Estimates for ideal, clean interfaces

Mo$_{2}$GaC(0001)/HoTl(111) stack
functional: ML-r²SCAN+rVV10
interface separation energy: 3.3 J/m2

Co$_{2}$Si(101)/Mo(110) stack
functional: ML-r²SCAN+rVV10
interface separation energy: 5.3 J/m2

Imma BaAg2(011) on Pm-3m Sc3InN(110)
functional: ML-r²SCAN+rVV10
interface separation energy: 1.6 J/m2

Ti$_{3}$AlC$_{2}$(0001)/Cu$_{2}$ZnSiTe$_{4}$(103) stack
functional: ML-r²SCAN+rVV10
remark: this method failed a lab check: work of separation
interface separation energy: 2.9 J/m2

WC(10$\bar{1}$0)/ZnO(11$\bar{2}$0) stack
functional: ML-r²SCAN+rVV10
remark: this method failed a lab check: work of separation
interface separation energy: 1.4 J/m2

P63/mmc Tc(0001) on C2/m TaTe2(20-1)
functional: ML-r²SCAN+rVV10
interface separation energy: 1.7 J/m2

MoP$_{2}$(010)/Y$_{4}$C$_{5}$(010) stack
functional: ML-r²SCAN+rVV10
interface separation energy: 2.6 J/m2

I4/mmm NbGa3(001) on R-3m BaGeF6(01-12)
functional: ML-r²SCAN+rVV10
remark: this method failed a lab check: work of separation
interface separation energy: 0.4 J/m2

NiSi$_{2}$(110)/CoAl(110) stack
functional: ML-r²SCAN+rVV10
interface separation energy: 4.3 J/m2

Im-3m W(110) on R-3m CaGa2As2(10-14)
functional: ML-r²SCAN+rVV10
remark: this method failed a lab check: work of separation
interface separation energy: 2.1 J/m2

TaN(10$\bar{1}$1) [P$\bar{6}$m2]/Ag$_{5}$SbS$_{4}$(010) stack
functional: ML-r²SCAN+rVV10
remark: this method failed a lab check: work of separation
interface separation energy: 3 J/m2

Im-3m W(110) on P42/nmc ZrO2(100)
functional: ML-r²SCAN+rVV10
remark: this method failed a lab check: work of separation
interface separation energy: 2 J/m2

YGa$_{2}$(0001)/Ti$_{2}$InN(0001) stack
functional: ML-r²SCAN+rVV10
interface separation energy: 3.9 J/m2

Fm-3m TiC(100) on Pm-3m HoHg(111)
functional: ML-r²SCAN+rVV10
interface separation energy: 2.2 J/m2

Pt(001) on ZrSi2(001) (C49 structure)
functional: ML-r²SCAN+rVV10
remark: this method has passed no lab check, and failed one on pairs that react
work of interfacial separation per unit area: 4.9 J/m2

Na(100)/LaOF(101) stack
functional: ML-r²SCAN+rVV10
remark: this method failed a lab check: work of separation
interface separation energy: 0.4 J/m2